Surrogate-model predictions

[estimated r2SCAN+rVV10] Ir3Ge7 (110)/SrAs (10-10) (remark: this method failed a lab check: work of separation): work of separation per unit area = 1.73 J/m²
[estimated r2SCAN+rVV10] Hf2Si (001)/Ni (111): work of separation per unit area = 4.67 J/m²